Li4Dy3Sn2Bi4As3 (I-43d, No. 220)
functional: ML-r2SCAN meta-GGA
remark: 4f levels left out
predicted VBM–CBM gap: 0.31 eV

BaSnO2Se (Cmm2)
functional: ML-r2SCAN+rVV10
predicted VBM–CBM gap: 1.48 eV

Ba4CaTiNb2O12 (R3m, No. 160)
functional: ML-r2SCAN meta-GGA
predicted VBM–CBM gap: 3.15 eV

NdAsPb2O7 (P-1)
functional: ML-r2SCAN+rVV10
remark: 4f levels left out
predicted VBM–CBM gap: 3.24 eV